Surrogate-model predictions

Compound & Theory & Work of separation [J/m²] \\
\hline
tetragonal PrOI(001)/tetragonal RbAgO(110) junction & ML-estimated r²SCAN+rVV10 & 0.2 \\
Fd-3m LuIr2(100) on C2/m TaTe2(20-1) & ML-estimated r²SCAN+rVV10 & 1.7 \\
cubic TmAu(100)/CsCl-type SmRh(100) junction & ML-estimated r²SCAN+rVV10 & 4.2 \\
Fm-3m Cs2SnCl6(110) on Ama2 Sr2SnS4(010) & ML-estimated r²SCAN+rVV10 & 0.3 \\